Q: What does ML-r2SCAN+rVV10 give for RbCuWTe4 (I-4, no. 82) (temperature: 300)?
A: The isotope-pure κ_ph at T = 300 K, averaged over directions (BTE, r2SCAN) is 0.56 W m⁻¹ K⁻¹.

Q: What does ML-HSE06 give for F on O's site in ScAsO4 (I41/amd) (remark: further charges may be stable)?
A: The (+/0) level relative to the valence band maximum is 3.58 eV.

Task: estimate the ML-r2SCAN result for Mg9Zr5Zn3Bi4As2 (P2_1/m, no. 11).
Answer: bulk modulus 66 GPa

Task: estimate the ML-r2SCAN+rVV10 with HSE06 band edges result for P-31m SrSb2O6(10-12) covered by Fm-3m MnO(100).
Answer: hole barrier from MnO into SrSb2O6 2.53 eV

Q: What does an ML model of a dielectric-dependent hybrid with spin–orbit coupling give for the interface of β-In0.5Al1.5O3 with β-Al1.25In0.25Ga0.5O3 grown on β-Ga2O3(010) (remark: this method failed a lab check)?
A: The hole barrier from β-Al1.5In0.5O3 into β-Al1.25In0.25Ga0.5O3 is -0.10 eV.

Q: What does ML-r2SCAN give for UZn4Au (Cmc2_1, no. 36)?
A: The predicted band gap E_g is 0.00 eV.

Q: What does ML-r2SCAN give for Ca3Zr2Si4 (P2_1/c, no. 14)?
A: The E_f is -0.67 eV/atom.

Q: What does ML-r2SCAN give for the (100) HfZr2 surface (Fd-3m, no. 227)?
A: The work function is 3.42 eV.

Q: What does ML-r2SCAN+rVV10 give for a-SiO2-Y2O3 (27.4 mol% Y2O3, balance SiO2) (remark: a learned potential made the glass)?
A: The elastic modulus is 88 GPa.

Task: estimate the ML-r2SCAN result for Ti2Zn3InIr10 (P4/mmm).
Answer: E_f -0.44 eV/atom

Q: What does ML-r2SCAN give for the (331) surface of Hf6TaN8 (Fm-3m)?
A: The r2SCAN-calculated sulfur adsorption energy ΔE_S is -2.68 eV.

Q: What does ML-HSE06 with spin–orbit coupling give for the interface of In0.3125Ga0.6875As0.375Sb0.625 with In0.25Al0.3125Ga0.4375Sb grown on GaSb(001) (remark: this method failed a lab check)?
A: The electron barrier from In0.3125Ga0.6875As0.375Sb0.625 into In0.25Al0.3125Ga0.4375Sb is 0.69 eV.

Q: What does ML-r2SCAN give for the (213) Zr4Ta3Re5 surface (Amm2, no. 38)?
A: The specific surface energy is 2.97 J m⁻².

Q: What does ML-HSE06 give for Sr3Zn2As4 (C2/m, no. 12)?
A: The predicted band gap E_g is 0.00 eV.

Q: What does ML-r2SCAN give for IrW on amorphous Al2O3 (remark: a learned potential made the glass; this method failed a lab check)?
A: The effective work function (EWF) is 4.47 eV.

Q: What does ML-r2SCAN+rVV10 give for Tl(0001)/LaAlO3(11−20) (remark: this method failed a lab check)?
A: The interface separation energy is 0.54 J m⁻².

Task: estimate the ML-r2SCAN result for the (111) MgF2 surface (Fm-3m, no. 225).
Answer: ionization potential 9.32 eV

Q: What does ML-r2SCAN+rVV10 give for P4/nmm BiOF(001) on Pnma PbCl2(100) (remark: this method failed a lab check)?
A: The work of separation per unit area is 0.37 J m⁻².

Q: What does ML-r2SCAN give for FrCa2Nb3O10 (I-42m, no. 121)?
A: The m_e* is 0.49 m₀.

Task: estimate the ML-HSE06 result for NbSn2Bi (C2/m, no. 12).
Answer: predicted band gap E_g 0.00 eV

Q: What does ML-RPBE give for the (110) surface of CuFeGaO4 (Imma)?
A: The ΔE_H (RPBE) is -1.28 eV.

Task: estimate the ML-r2SCAN result for the (010) GdSc3O6 surface (Pcca, no. 54) (from the bulk band edges).
Answer: ionization potential 5.65 eV

Task: estimate the ML-r2SCAN+rVV10 with HSE06 band edges result for Sr(111)/LiTaO3(10−10).
Answer: barrier height Φ_Bn 0.41 eV

Q: What does ML-r2SCAN give for a single Zr ↔ C site swap in Zr3PtC (Pnma, no. 62) (charge: 0)?
A: The site-exchange energy for two neighboring atoms is 7.56 eV.

Q: What does ML-HSEsol give for BaZn2SiS9 (P2_1, no. 4)?
A: The ε_s is 8.9.

Q: What does ML-RPBE give for the (0001) ScAlO3 surface (R-3, no. 148)?
A: The DFT-RPBE CH3 adsorption energy is 1.66 eV.

Q: What does ML-r2SCAN+U give for LiBaPuO5 (C2/c, no. 15)?
A: The effective mass of holes is 3.5 m₀.

Q: What does ML-HSE06 give for Li4ZnCdC4O12 (P-1, no. 2)?
A: The predicted band gap E_g is 5.79 eV.

Task: estimate the ML-r2SCAN result for garnet-type Li3Sm3Te2O12 (temperature: 300).
Answer: isotope-pure κ_ph at T = 300 K, averaged over directions (BTE, r2SCAN) 6.5 W m⁻¹ K⁻¹

Q: What does ML-r2SCAN give for the (001) Cu3Zn2Ga3S8 surface (P-4, no. 81)?
A: The specific surface energy is 0.69 J m⁻².

Task: estimate the ML-r2SCAN+rVV10 with HSE06 band edges result for Pm-3m PrB6(111) on F-43m InP(100) (remark: this method failed a lab check; 4f levels left out).
Answer: barrier height Φ_Bn 0.39 eV

Q: What does ML-r2SCAN with HSE06 band edges give for Sr on Sc's site in SrSc2O4 (Cmcm) (remark: further charges may be stable)?
A: The (0/-) level relative to the valence band maximum is 0.95 eV.